Calculated results with some random noise added

4H-SiC (P63mc), B on C's site next to Ge on Si's site
functional: approximate HSE06
complex binding energy for total charge 0: -0.04 eV

hexagonal GaN, Sc on Ga's site next to interstitial Li
functional: approximate HSE06
binding energy for all-neutral constituents: 0.42 eV

diamond cubic Si, 1NN complex of one Zn atom in place of a host Si atom with an interstitial Cu atom
functional: approximate HSE06
(+1/0) level measured from the valence band maximum: -0.31 eV

wurtzite AlN, missing Al atom beside Si in place of one Al atom
functional: approximate HSE06
remark: v_Al can rearrange into a lower defect
defect-pair binding energy for Si_Al(+1) + v_Al(-2) → Si_Al–v_Al(-1): 1.26 eV

baddeleyite-type HfO2, carbon on the oxygen site paired with a Cu_i interstitial
functional: approximate HSE06
remark: the host may rearrange around C_O–Cu_i(+4); a level of C_O–Cu_i may be missing
charge-conserving binding energy for C_O(+3) + Cu_i(+1) → C_O–Cu_i(+4): 0.53 eV

monoclinic Ga2O3, C on the O site next to Ca substituting for Ga
functional: approximate HSE06
remark: the host may rearrange around C_O–Ca_Ga(+3); C_O–Ca_Ga(+3) may not be converged; C_O(+5) may not be converged
binding energy when E_F lies at the host's own trapped hole's level: 0.58 eV

rutile GeO2, first-neighbour pair formed by a single As atom replacing Ge and a single As atom replacing Ge
functional: approximate HSE06
ε(+2/0) − E_V: 2.72 eV

monoclinic ZrO2, Cl on O's site next to Ta on Zr's site
functional: approximate HSE06
remark: the host may rearrange around Cl_O(+3)
binding energy (positive if they attract) (Cl_O(+3) + Ta_Zr(+1) → Cl_O–Ta_Zr(+4)): -0.86 eV

β-Si3N4, Al at a site normally held by Si in the first coordination shell of a vacancy left by a missing N atom
functional: approximate HSE06
binding energy with pair and constituents neutral: 3.73 eV

hexagonal La2O3, N on the O sublattice immediately neighbouring the Al_La substitutional defect
functional: approximate HSE06
(+4/+2) level measured from the valence band maximum: 1.38 eV

zinc-blende GaAs, copper substituting for gallium beside substitutional boron on the gallium sublattice
functional: approximate HSE06
equilibrium binding energy at the conduction band's bottom: -0.05 eV